Estimates, from a fitted model

For each compound: ML-estimated thermal conductivity [W/(cm K)]; ML-estimated modulus of rigidity [GPa]
Sm$_3$Sc$_5$O$_{12}$: 0.0343 87
LiFe$_{1.93}$Co$_{0.07}$As$_2$: 0.0323 29.6
In$_{1.5}$Cu$_{0.5}$Se$_{2.01}$: 0.0277 18.3
Co3Tl2S2: 0.0140 27.1
CsScZnTe$_3$: 0.0088 13.9
BaAlGaSe$_4$: 0.0117 19.0
Cd0.7Be0.3Te: 0.0188 18.4
Ba$_2$Cs$_2$AsP: 0.0054 9.0
CuKSb: 0.0487 16.4
Eu$_2$Ge$_2$S$_5$: 0.0151 22.7
Rb$_2$AgBiCl$_6$: 0.00433 8.8
LaYbTe$_3$SeS: 0.0500 23.8
Cu$_3$NbS$_{3.56}$Se$_{0.44}$: 0.0289 26.3
Tl2Zr2S7: 0.0096 18.7
In$_{1.3}$Ga$_{0.7}$HgSe$_4$: 0.0100 18.0
ZrCoAs: 0.078 93
CeNa$_4$As$_2$: 0.0143 18.0
GdCa$_2$BrO$_3$: 0.0251 41.9
SrAg$_2$Te$_2$: 0.0062 14.6
KBa$_2$Cl$_5$: 0.0114 12.4
tetragonal AsMgPSi (I$\bar{4}$2d): 0.112 32.3
CuAl$_{1.73}$Ba$_{0.27}$S$_4$: 0.0132 27.7
Cd$_{0.08}$Co$_{0.92}$O: 0.056 63
MgAsSe$_3$: 0.0187 18.3